Estimates, from a fitted model

For each compound: ML-estimated C12 [GPa]; ML-estimated Young modulus [GPa]; ML-estimated melting point [K]; ML-estimated Debye characteristic temperature [K]
Cu0.95Cs0.05I, 27, 33.8, 826, 160
ruthenium carbide, 210, 399, 2108, 590
NaBr0.3Cl0.7, 13, 33.6, 1009, 280
F2 (P63/mmc), 3.6, 8.7, 76.5, 160
Yb3K2V5O18, 36, 92, 1633, 370
Fe0.85Al0.15F2 (P4_2/mnm), 90, 92, 1286, 440
dichromium carbide, 120, 334, 1942, 660
ScCu9W3, 120, 186, 1452, 330
praseodymium titanate, 120, 218, 1980, 500
NiFe0.9Al1.1O4, 150, 223, 1817, 650
Zr0.94Hf0.06C0.94, 100, 399, 3601, 690
Ho2Cr2Fe4AgO5, 100, 161, 1732, 360
Cr0.1Pt0.9, 200, 219, 1817, 260
Mo3P7, 100, 297, 1812, 630
RbSrFeBrF5, 26, 38.9, 982, 240
Ca2H3I, 19, 62, 1175, 330